ML-HSE06 predicts that interstitial gallium in BaGa2O4 (I4_1/a, #88) (remark: further charges may be stable) has a (+/0) thermodynamic transition level above the valence band edge of 4.59 eV.
ML-HSE06 gives Ti3GeO8 (Immm) an estimated VBM–CBM gap of 3.08 eV.
ML-r²SCAN predicts that amorphous Mo55W23Ta22 oxide (remark: a learned potential made the glass) has a DC dielectric constant of 13.5.
ML-HSE06 predicts that Cl10Lu6Pt (P-1, #2) has an estimated VBM–CBM gap of 1.33 eV.
ML-r²SCAN gives the (100) surface of H3NiSr (Pm-3m, #221) a meta-GGA (r2SCAN) adsorption energy for *H of -0.42 eV.
ML-r²SCAN gives Rh2Ge on Cd2SeTe(110) an energy per unit interface area of 0.95 J/m2.
ML-r²SCAN gives Bi3MgO7 (Pnma, #62) an estimated VBM–CBM gap of 0.00 eV.
ML-r²SCAN+rVV10 gives Sn (100)/monolayer BiOBr a rigid work of separation of 0.28 J/m2.
ML-r²SCAN with HSE06 band edges predicts that a fluorine substitutional on oxygen in O7V2Zn2 (C2/c, #15) (remark: further charges may be stable) has a (+/0) thermodynamic transition level above the valence band edge of 2.55 eV.
ML-r²SCAN+rVV10 predicts that tetragonal MgH2 (110)/tetragonal CaO2 (001) (remark: this method failed a lab check) has an ideal work of separation (W_sep) of 0.97 J/m2.
ML-r²SCAN gives TiPd5Cu2 (I4/mcm) an ωp of 3.25 eV.
ML-HSE06 with spin–orbit coupling gives the Al0.5In0.5P/Si heterojunction, pseudomorphic on GaAs0.8125P0.1875(001) (remark: this method failed a lab check) a valence band discontinuity ΔEv (positive if higher in In0.5Al0.5P) of -0.53 eV.
ML-r²SCAN+rVV10 predicts that C3H7Br2NO2Pb (P2_1/c, #14) has an effective mass of a hole (m*h) of 0.57 mₑ.
ML-r²SCAN gives F3K3NbO3Rb (I4mm, #107) an ε_elec from r2SCAN of 2.45.
ML-r²SCAN with HSE06 band edges gives InAs (001) covered by ScSe (remark: this method failed a lab check) a φBn of -0.44 eV.
ML-r²SCAN with HSE06 band edges predicts that interstitial H in RuW2Se4 (P-1) (in the growth that favours it most) (remark: further charges may be stable) has a formation energy with the Fermi level at midgap of 1.38 eV.
ML-r²SCAN gives CdScTi4 (P4/mmm, #123) an electron-phonon resistivity at 300 K of 75 μΩ·cm.
ML-r²SCAN gives the (012) surface of In2LaZr (Pmmm, #47) an electron work function of 3.56 eV.
ML-r²SCAN+rVV10 gives cubic Fe3Al (111)/monoclinic MoO2 (100), coincidence cell 2 (remark: this method failed a lab check) an ideal work of separation (W_sep) of 2.54 J/m2.
ML-r²SCAN gives Al8Ge2Li3Se4Te3Y (P-1, #2) a static εr of 11.4.
ML-r²SCAN+rVV10 gives Lu3O7Sb (Cmcm, #63) an effective mass of a hole (m*h) of 1.50 mₑ.
ML-r²SCAN, from the Fermi surface gives Hf5InMo4N8 (Pbcm) a direction-averaged plasma frequency of 2.94 eV.
ML-r²SCAN+rVV10 predicts that the (010) surface of O5Sn2U (P2_1/c, #14) (from the bulk band edges) has an ionization potential of 5.63 eV.
ML-r²SCAN gives NbRe on amorphous Al2O3, with 2 interfacial O atoms per nm² (remark: a learned potential made the glass) an unrelaxed work of adhesion of 2.61 J/m2.